According to ML-r²SCAN+D3, S-As-Ge glass (24 at.% As and 12 at.% Ge, balance S) (remark: a learned potential made the glass) has an estimated E_gap (excl. tail states) of 2.31 eV.

At the ML-HSE06 hybrid DFT level, amorphous Ga61Te21Se18 (remark: a learned potential made the glass) shows an estimated E_gap (excl. tail states) of 1.86 eV.

According to ML-r²SCAN+D3, S-As-Si glass (22 at.% As and 11 at.% Si, balance S) (remark: a learned potential made the glass) has an estimated E_gap (excl. tail states) of 2.39 eV.

At the ML-r²SCAN+D3 level, amorphous As37Al20Se21Te22 (remark: a learned potential made the glass) shows an estimated E_gap (excl. tail states) of 1.47 eV.

According to ML-HSE06 hybrid DFT, amorphous Ge42Si16Te22S20 (remark: a learned potential made the glass) has an estimated E_gap (excl. tail states) of 1.60 eV.

At the ML-HSE06 hybrid DFT level, Si-Y-O glass (cation ratio Si:Y = 89:11) (remark: a learned potential made the glass) shows an estimated electronic gap counting tail states of 6.13 eV.

According to ML-HSE06 hybrid DFT, amorphous Si86Al12La2 oxide (remark: a learned potential made the glass) has an estimated electronic gap counting tail states of 6.08 eV.

At the ML-HSE06 hybrid DFT level, As-S glass (21 at.% S, balance As) (remark: a learned potential made the glass) shows an estimated E_gap (excl. tail states) of 1.89 eV.

At the ML-r2SCAN meta-GGA level, (Ti0.58Si0.42)O2 glass (remark: a learned potential made the glass) shows an estimated electronic gap counting tail states of 3.06 eV.

At the ML-r2SCAN meta-GGA level, Ge-Ti-La-Al-O glass (cation ratio Ge:Ti:La:Al = 41:26:22:11) (remark: a learned potential made the glass) shows an estimated electronic gap counting tail states of 3.48 eV.

At the ML-HSE06 hybrid DFT level, amorphous Al68La24Sb8 oxide (remark: a learned potential made the glass) shows an estimated electronic gap counting tail states of 5.01 eV.

At the ML-HSE06 hybrid DFT level, amorphous Sb14Te10Se76 (remark: a learned potential made the glass) shows an estimated E_gap (excl. tail states) of 1.55 eV.

According to ML-HSE06 hybrid DFT, amorphous Ga18Si8S59Te15 (remark: a learned potential made the glass) has an estimated E_gap (excl. tail states) of 1.93 eV.

According to ML-HSE06 hybrid DFT, amorphous Ta48Sr29Mg23 oxide (remark: a learned potential made the glass) has an estimated electronic gap counting tail states of 4.99 eV.

According to ML-r2SCAN meta-GGA, amorphous Al53Si31La16 oxynitride with 23% N (remark: a learned potential made the glass) has an estimated electronic gap counting tail states of 3.29 eV.

According to ML-r2SCAN meta-GGA, Si-Sr-Mg-O glass (cation ratio Si:Sr:Mg = 86:8:6) (remark: a learned potential made the glass) has an estimated electronic gap counting tail states of 4.52 eV.